Rough figures, taken from calculations and perturbed at random

According to approximate HSE06, one F atom in an interstitial position and an interstitial F atom on neighbouring sites in bixbyite In2O3 (remark: F_i–F_i(+1) can rearrange into a lower defect; F_i–F_i(0) can rearrange into a lower defect; F_i–F_i can rearrange into a lower defect) has a ε(+1/0) above the valence band maximum of 0.18 eV.
At the approximate HSE06 level, the first-neighbour pair formed by the Al-on-Hf substitution and the Ti-on-Hf substitution in HfO2 (Pca21) shows a binding energy for E_F pinned at mid-gap of 0.73 eV.
According to approximate HSE06, Mg on Al's site next to a vacancy of Al in θ-Al2O3 (remark: Mg_Al–v_Al can rearrange into a lower defect) has a binding energy, neutral complex from neutral partners of 0.19 eV.
According to approximate HSE06, boron at a silicon site paired with a hydrogen atom at an interstitial site in 4H-SiC (remark: at or just beyond a band edge in HSE06) has a -1/-2 level, VBM-referenced of 3.13 eV.